Surrogate-model predictions (not simulated directly)

When non-crystalline Ge20Sb47S8Se25 is calculated with ML-r2SCAN (remark: a learned potential made the glass), the dielectric constant κ (static) is 29.9.